Learned estimates of DFT results for known or invented materials.

We ran ML-r2SCAN meta-GGA on Ni8YC2 (C2/m) and found that its σ$_{abs}$/V for a small spherical nanoparticle in water at λ = 400–700 nm is 17.5 μm²/μm³.
We ran ML-r2SCAN meta-GGA on RbTlTiO$_3$ (C2/c) and found that its E$_{CB2}$ − E$_{CB1}$ is 0.51 eV.